# Learned estimates of DFT results for known or invented materials

ML-r2SCAN meta-GGA gives monoclinic KSmW2O8 (space group C2/c) a Δn of 0.062. ML-r2SCAN and r2SCAN+rVV10 predicts that orthorhombic Sr4Ca4Mg3ZnSb4P4 (space group Cmcm) has a Δn of 0.098. ML-r2SCAN and HSE06 gives rhombohedral ZnHPO4 (space group R-3) a Δn of 0.020. ML-r2SCAN and r2SCAN+rVV10 predicts that SrMg2P2 (space group P-3m1) has a Δn of 0.048. ML-HSE06 hybrid DFT predicts that orthorhombic K4Zn(P2O7)F2 (space group Imma) has a Δn of 0.017. ML-HSE06 hybrid DFT gives rhombohedral AlS (aluminum monosulfide) (space group R3m) a Δn of 0.339. ML-HSE06 hybrid DFT predicts that orthorhombic Rb2AgSb (space group Cmcm) has a Δn of 0.484. ML-r2SCANh, of the electrons alone, at long wavelengths predicts that hexagonal IrTa3O9 (space group P63) has a Δn of 0.067. ML-HSE06 hybrid DFT predicts that monoclinic BaAuGaSe3 (space group C2/m) has a Δn of 0.229. ML-HSE06 hybrid DFT predicts that trigonal Sc9Mn6Sb9Br14O28 (space group P3m1) has a Δn of 0.088. ML-r2SCAN+U and HSE06 predicts that tetragonal Ge3O4 (space group I41/amd) has a Δn of 0.051. ML-HSE06 hybrid DFT gives monoclinic SrCaGeO4 (space group P21/m) a Δn of 0.043. ML-r2SCAN meta-GGA gives hexagonal BaGaPO (space group P63mc) a Δn of 0.614. ML-HSE06 hybrid DFT predicts that rhombohedral KYHf3CN4 (space group R-3m) has a Δn of 0.693. ML-r2SCAN meta-GGA predicts that La2YBS6 (space group P21/c) has a Δn of 0.060. ML-HSE06 hybrid DFT gives monoclinic BaMnTiO4 (space group P21/m) a Δn of 0.067. ML-HSE06 hybrid DFT predicts that Y2NBr3 (space group C2/m) has a Δn of 0.116. ML-HSE06 hybrid DFT gives trigonal La8ScU7Rh7O45 (space group P312) a Δn of 0.151. ML-HSE06 hybrid DFT predicts that ZnSiHgTe4 (space group P21) has a Δn of 0.101. ML-r2SCAN, of the electrons alone, at long wavelengths predicts that SrTe2O2(BO3)2 (space group R-3m) has a Δn of 0.232. ML-HSE06 hybrid DFT gives triclinic InGaCuSiS5 (space group P-1) a Δn of 0.203. ML-HSE06 hybrid DFT predicts that K3Cu3As2 (space group R-3m) has a Δn of 0.306. ML-r2SCAN+U and HSE06 predicts that triclinic NiTa3(PO4)6 (space group P1) has a Δn of 0.099. ML-HSE06 hybrid DFT gives Be6Al3Ag4GeSbSe15 (space group P-1) a Δn of 0.164. ML-HSE06 hybrid DFT predicts that rhombohedral CaNb2V2O11 (space group R-3m) has a Δn of 0.072. ML-HSE06, of the electrons alone, at long wavelengths predicts that rhombohedral HfSn2MoO6 (space group R3m) has a Δn of 0.072. ML-HSE06 hybrid DFT predicts that Rb2SrGd4Mo4O20 (space group P-1) has a Δn of 0.029. ML-HSE06 hybrid DFT gives tetragonal HfNdO4 (space group I41md) a Δn of 0.224. ML-r2SCAN and r2SCAN+rVV10 predicts that rhombohedral TlRuO3 (space group R-3) has a Δn of 0.614. ML-r2SCAN meta-GGA predicts that SrZnAs6O17 (space group Pm) has a Δn of 0.050. ML-HSE06 hybrid DFT gives hexagonal Ac3(TeO6)(BO3) (space group P63) a Δn of 0.013. ML-HSE06 hybrid DFT predicts that rhombohedral Ca3In4O9 (space group R32) has a Δn of 0.029.